These calculated values have been blurred a little, so none is exact

AlAs, Si_Al-V_Al pair [-2], zinc-blende | approximate HSE06 | kinetic barrier to long-range diffusion (in all three dimensions): 2.31 eV
3C-SiC, single Al atom replacing Si immediately neighbouring B on the Si sublattice | approximate HSE06 (remark: Al_Si(0) may not be converged) | binding energy (positive if they attract) (Al_Si(0) + B_Si(0) → Al_Si–B_Si(0)): 0.22 eV